Machine-learning estimates, not calculations

film of Hf3Ge(110) (P42/n) on YRh2(110) (Fd-3m) by ML-predicted r2SCAN+rVV10 => work per unit area to separate the interface into two free surfaces 5.07 J m-2
Pmmm KAuO2(010) on R-3m B6As(10-11) by ML-predicted r2SCAN+rVV10 => work per unit area to separate the interface into two free surfaces 0.35 J m-2
film of LuMg(111) (Pm-3m) on CrSb(0001) (P63/mmc) by ML-predicted r2SCAN+rVV10 => work per unit area to separate the interface into two free surfaces 2.61 J m-2
P4/mmm Sr2Nb5O9(001) on Pnma CsPbBr3(010) by ML-predicted r2SCAN+rVV10 (remark: this method failed a lab check: work of separation) => work per unit area to separate the interface into two free surfaces 0.95 J m-2
film of ZrSiSe(001) (P4/nmm) on YGa2(0001) (P6/mmm) by ML-predicted r2SCAN+rVV10 => work per unit area to separate the interface into two free surfaces 2 J m-2
film of NdTe(100) (Fm-3m) on NiSi(001) (Pnma) by ML-predicted r2SCAN+rVV10 => work per unit area to separate the interface into two free surfaces 1.68 J m-2
I4/mmm Rb2CaH4(001) on Fm-3m SrS(100) by ML-predicted r2SCAN+rVV10 => work per unit area to separate the interface into two free surfaces 0.54 J m-2
film of V3Si(100) (Pm-3n) on OsAl2(001) (I4/mmm) by ML-predicted r2SCAN+rVV10 (remark: this method failed a lab check: work of separation) => work per unit area to separate the interface into two free surfaces 3.87 J m-2
film of MgAg(100) (Pm-3m) on Zr5Si3(10-10) (P63/mcm) by ML-predicted r2SCAN+rVV10 => work per unit area to separate the interface into two free surfaces 2.76 J m-2
film of RhSi(111) (P213) on K2PdCl6(111) (Fm-3m) by ML-predicted r2SCAN+rVV10 (remark: this method failed a lab check: work of separation) => work per unit area to separate the interface into two free surfaces 1.48 J m-2
film of PaN(100) (Fm-3m) on NbIr(101) (P4/mmm) by ML-predicted r2SCAN+rVV10 => work per unit area to separate the interface into two free surfaces 3.39 J m-2
film of FePt(101) (P4/mmm) on La(111) (Fm-3m) by ML-predicted r2SCAN+rVV10 => work per unit area to separate the interface into two free surfaces 3.54 J m-2
film of CaI2(0001) (P-3m1) on FeBO3(0001) (R-3c) by ML-predicted r2SCAN+rVV10 => work per unit area to separate the interface into two free surfaces 0.27 J m-2
film of TaC(100) (Fm-3m) on Mo5Si3(100) (I4/mcm) by ML-predicted r2SCAN+rVV10 => work per unit area to separate the interface into two free surfaces 3.42 J m-2
Fm-3m Al(110) on I4/m Zr5Te4(100) by ML-predicted r2SCAN+rVV10 => work per unit area to separate the interface into two free surfaces 0.74 J m-2
film of RbF(100) (Fm-3m) on RuSb2(010) (Pnnm) by ML-predicted r2SCAN+rVV10 => work per unit area to separate the interface into two free surfaces 0.23 J m-2